Machine-learning estimates, not calculations

## tetragonal ScVO4(100) on a fluorite CaF2(111) substrate
ML-r2SCAN+rVV10 results
ideal work of separation (W_sep): 0.81 J/m2

## cubic Pd3Sn(111) on a fluorite-type NiSi2(111) substrate
ML-r2SCAN+rVV10 results
ideal work of separation (W_sep): 2.69 J/m2

## P-6m2 ZrTe(10-10) on C2/m CoGe(100)
ML-r2SCAN+rVV10 results
ideal work of separation (W_sep): 1.02 J/m2

## bcc Nb(100) on a hexagonal Mg(0001) substrate
ML-r2SCAN+rVV10 results
ideal work of separation (W_sep): 2.3 J/m2

## tetragonal TaP(101) on an orthorhombic GeAsSe(001) substrate
ML-r2SCAN+rVV10 results
remark: this method failed a lab check: work of separation
ideal work of separation (W_sep): 1.18 J/m2

## fcc Pt(111) on a trigonal Sc2C(01-11) substrate
ML-r2SCAN+rVV10 results
ideal work of separation (W_sep): 4.33 J/m2

## hexagonal Li3As(0001) on a rhombohedral NaHoS2(0001) substrate
ML-r2SCAN+rVV10 results
ideal work of separation (W_sep): 0.85 J/m2

## B2 YAg(110) on a tetragonal Hf2Si(101) substrate
ML-r2SCAN+rVV10 results
ideal work of separation (W_sep): 2.56 J/m2

## P-6m2 WC(10-10) on R3m MoS2(0001)
ML-r2SCAN+rVV10 results
remark: this method failed a lab check: work of separation
ideal work of separation (W_sep): 0.49 J/m2

## hexagonal Y5Ge3(10-10) on a hexagonal TaS2(0001) substrate
ML-r2SCAN+rVV10 results
ideal work of separation (W_sep): 2.7 J/m2

## scheelite-type SrZnF4(001) on a rock-salt KI(100) substrate
ML-r2SCAN+rVV10 results
ideal work of separation (W_sep): 0.34 J/m2

## body-centered tetragonal In(001) on an orthorhombic KAs(001) substrate
ML-r2SCAN+rVV10 results
remark: this method failed a lab check: work of separation
ideal work of separation (W_sep): 0.47 J/m2

## orthorhombic Pd3B(001) on a hexagonal Ti5Si3(10-11) substrate
ML-r2SCAN+rVV10 results
ideal work of separation (W_sep): 3.67 J/m2

## P-1 HfZrO4(001) [baddeleyite (001)] on P-3m1 SrMg2As2(0001)
ML-r2SCAN+rVV10 results
ideal work of separation (W_sep): 1.6 J/m2

## Fm-3m DyH2(110) on R-3m KNdS2(10-14)
ML-r2SCAN+rVV10 results
remark: this method failed a lab check: work of separation
ideal work of separation (W_sep): 0.77 J/m2

## rhombohedral Cs2O(0001) on a cubic SrN2O6(111) substrate
ML-r2SCAN+rVV10 results
ideal work of separation (W_sep): 0.48 J/m2